Rough figures, taken from calculations and perturbed at random.

Turning to the S(N)–Mn(Ga) center in alpha-GaN, the approximate HSE binding energy Eb (neutral defects, positive = bound) amounts to about 2.6 eV.
At the approximate HSE level, the binding energy Eb (neutral defects, positive = bound) for the Zr(Y)–Hf(Y) center in cubic Y2O3 is about 0.0 eV.
The binding energy Eb (neutral defects, positive = bound) for F on O's site next to Sb on Ge's site in rutile GeO2 (P42/mnm), according to approximate HSE, is -0.33 eV.
For the Y(Hf)–La(Hf) center in HfZrO4 (Pc, an ordered alloy), we find the approximate HSE binding energy Eb (neutral defects, positive = bound) to be about 0.7 eV.
Result for Be on B's site next to a vacancy of B in cubic BAs (F-43m), approximate HSE level, binding energy Eb (neutral defects, positive = bound): about 0.67 eV.
What does approximate HSE give for the binding energy Eb (neutral defects, positive = bound) of In on Sn's site next to N on O's site in rutile SnO2 (P42/mnm)? 0.32 eV.
Approximate HSE puts the binding energy Eb (neutral defects, positive = bound) for interstitial C next to interstitial H in diamond cubic Si (Fd-3m) at 2.49 eV.
Within approximate HSE, the binding energy Eb (neutral defects, positive = bound) for the V(W)–Ta(W) center in 2H-WS2 comes to 0.37 eV.
Within the approximate HSE approximation, the binding energy Eb (neutral defects, positive = bound) for the V(Zn)–F(O) center in wurtzite ZnO (P6_3mc) takes the value about 3.4 eV.
With the approximate HSE functional, the binding energy Eb (neutral defects, positive = bound) for the Y(Hf)–Y(Hf) center in hafnon (HfSiO4) works out to 0.31 eV.
